Machine-learning estimates, not calculations

alpha-Al2O3 in R-3c, Al_i interstitial beside substitutional antimony on the aluminum sublattice by ML-HSE06 (remark: shallow levels aren't counted) → thermodynamic +3/+1 level above the valence band 5.03 eV
zinc-blende BAs, 1NN complex of Y on the B sublattice with one Ta atom in place of a host B atom by ML-estimated HSE06 (remark: shallow levels aren't counted) → (+2/+1) level measured from the valence band maximum 0.69 eV